Estimated by a model fitted to DFT

## hexagonal WC(10-10) grown on cubic BaSe(100)
ML-r2SCAN+rVV10 results
remark: this method failed a lab check: work of separation
work of separation per unit area: 0.81 J m⁻²